Surrogate-model predictions

| Formula | Symmetry | Case | Method | Remark | Result |
|---|---|---|---|---|---|
| bixbyite scandium sesquioxide | - | Si–Cl defect pair (Si_{Sc}–Cl_{O}) | ML-predicted HSE06 hybrid DFT | - | binding energy (positive if they attract) (Cl_O(+3) + Si_Sc(+1) → Cl_O–Si_Sc(+4)) 0.46 eV |
| bulk 2H-tungsten(IV) selenide | - | Ni_{i} migration, doubly positive | surrogate r2SCAN meta-GGA | - | migration barrier 1.11 eV |
| monoclinic ZrO2 | P21/c | Ni on Zr's site next to interstitial Li | surrogate HSE06 hybrid DFT | shallow levels aren't counted | transition level above valence band (-1/-2) 4.66 eV |
| anatase (titanium(IV) oxide) | - | H–Cl defect pair (H_{i}–Cl_{i}) | estimated HSE06 hybrid DFT | - | binding energy (positive if they attract) (Cl_i(-1) + H_i(+1) → Cl_i–H_i(0)) 0.37 eV |
| elemental silicon | - | Ni–Be defect pair (Ni_{i}–Be_{Si}) | ML-predicted HSE06 hybrid DFT | - | binding energy (positive if they attract) (between neutral defects) 1.15 eV |
| 3C-carborundum | - | F–Be defect pair (F_{Si}–Be_{Si}) | ML-estimated HSE06 hybrid DFT | - | binding energy (positive if they attract) (Be_Si(-2) + F_Si(+1) → Be_Si–F_Si(-1)) 1.6 eV |
| hafnium(IV) oxide | #29 | K–F defect pair (K_{Hf}–F_{O}) | ML-predicted HSE06 hybrid DFT | - | binding energy (positive if they attract) (Fermi level at the host's own trapped hole's level) 0.3 eV |
| ordered Hf0.5Zr0.5O2 | #7 | Fe–Na defect pair (Fe_{i}–Na_{Hf}), ordered alloy | surrogate HSE06 hybrid DFT | - | binding energy (positive if they attract) (Na_Hf(-2) + Fe_i(+3) → Na_Hf–Fe_i(+1)) 2.83 eV |
| indium monophosphide | - | C–vacancy defect pair (C_{i}–v_{P}) | ML-predicted HSE06 hybrid DFT | - | binding energy (positive if they attract) (v_P(+1) + C_i(+1) → v_P–C_i(+2)) 1.55 eV |
| zinc telluride | - | Si_{i} migration, singly positive | estimated HSE06 hybrid DFT | - | migration barrier 0.73 eV |
| magnesium monoxide | - | vacancy-assisted diffusion of substitutional Cl on O sites, singly positive | surrogate r2SCAN meta-GGA | - | migration barrier 4.63 eV |
| rutile tin(IV) oxide | - | Ta–Si defect pair (Ta_{Sn}–Si_{Sn}) | ML-HSE06 hybrid DFT | - | binding energy (positive if they attract) (Si_Sn(0) + Ta_Sn(+1) → Si_Sn–Ta_Sn(+1)) 0.21 eV |
| β-gallium sesquioxide | #12 | Mn–P defect pair (Mn_{i}–P_{O}) | estimated HSE06 hybrid DFT | - | binding energy (positive if they attract) (Fermi level at mid-gap) 0.51 eV |
| wurtzite beryllium monoxide | - | Li–vacancy defect pair (Li_{i}–v_{Be}) | ML-predicted HSE06 hybrid DFT | - | binding energy (positive if they attract) (v_Be(-1) + Li_i(+1) → v_Be–Li_i(0)) 2.44 eV |
| c-boron nitride | - | vanadium interstitial next to Mg substituting for B | ML-HSE06 hybrid DFT | - | binding energy (positive if they attract) (Fermi level at the valence band's top) 2.5 eV |
| bixbyite yttrium sesquioxide | - | interstitial vanadium diffusion, net charge +5 | ML-predicted r2SCAN meta-GGA | - | migration barrier 1.85 eV |
| gallium monophosphide | - | vacancy-assisted diffusion of substitutional N on P sites, singly negative | surrogate r2SCAN meta-GGA | - | migration barrier 2.67 eV |
| gallium monoarsenide | - | Zn–Ca defect pair (Zn_{Ga}–Ca_{Ga}) | ML-HSE06 hybrid DFT | - | binding energy (positive if they attract) (Ca_Ga(-1) + Zn_Ga(-1) → Ca_Ga–Zn_Ga(-2)) -0.29 eV |
| aluminium nitride | - | H–As defect pair (H_{i}–As_{N}) | ML-predicted HSE06 hybrid DFT | shallow levels aren't counted | transition level above valence band (+3/+2) 0.26 eV |
| sinoite (disilicon dinitride oxide) | - | Na–Zr defect pair (Na_{i}–Zr_{Si}) | estimated HSE06 hybrid DFT | shallow levels aren't counted | transition level above valence band (+1/0) 4.7 eV |
| beta-trisilicon tetranitride | - | Zn–Ti defect pair (Zn_{Si}–Ti_{Si}) | ML-predicted HSE06 hybrid DFT | shallow levels aren't counted | transition level above valence band (-2/-3) 4.91 eV |
| antiferrodistortive strontium titanium trioxide | - | K–Cu defect pair (K_{Sr}–Cu_{Ti}) | ML-predicted HSE06 hybrid DFT | shallow levels aren't counted | transition level above valence band (-1/-2) 0.66 eV |
| alpha-tin(II) oxide | #129 | vanadium interstitial next to Y substituting for Sn | surrogate HSE06 hybrid DFT | shallow levels aren't counted | transition level above valence band (+3/+2) 0.23 eV |
| gallium mononitride | - | Ru_{i} migration, net charge 0 | ML-estimated r2SCAN meta-GGA | - | migration barrier 1.36 eV |